Surrogate-model predictions

Within surrogate HSE, Pd hopping between interstitial positions in diamond-cubic Si (Fd-3m) (2+ charge state) is found to have a migration barrier of 0.64 eV.
Within ML-estimated r²SCAN, Ge hopping between interstitial positions in zinc blende ZnTe (F-43m) (1+ charge state) is found to have a migration barrier of 0.59 eV.
Migration of the Pt_Ti–v_Ti pair in rock salt TiC (Fm-3m) was studied in ML-estimated r²SCAN, where its migration barrier equals 5.1 eV.
Within estimated HSE, Ta migration by the interstitial mechanism in ZnS (F-43m) (zinc-blende, charge +1) is found to have a migration barrier of 1.16 eV.
Ti hopping between interstitial positions in zinc blende ZnSe (F-43m) (4+ charge state) was studied in ML-estimated r²SCAN, where its migration barrier equals 1.54 eV.
S hopping between interstitial positions in zinc blende GaP (F-43m) (2- charge state) was studied in ML-estimated r²SCAN, where its migration barrier equals 1.14 eV.
Sb hopping between interstitial positions in tetragonal ZrO2 (P42/nmc) (3+ charge state) was studied in ML-estimated r²SCAN, where its migration barrier equals 2.07 eV.
Within ML-r²SCAN, Y hopping between interstitial positions in β-Ga2O3 (C2/m) (3+ charge state) is found to have a migration barrier of 1.03 eV.
Mn hopping between interstitial positions in zinc blende BAs (F-43m) (3+ charge state) was studied in ML-r²SCAN, where its migration barrier equals 1.92 eV.
Migration of the W_C–v_C pair in 4H-SiC (P63mc) (neutral charge state) was studied in ML-r²SCAN, where its migration barrier equals 4.89 eV.
Within surrogate r²SCAN, migration of the Zn_Cu–v_Cu pair in fcc Cu (Fm-3m) is found to have a migration barrier of 0.83 eV.
Fe migration by the interstitial mechanism in TiO2 (P42/mnm) (rutile, charge +2) was studied in surrogate r²SCAN, where its migration barrier equals 1.24 eV.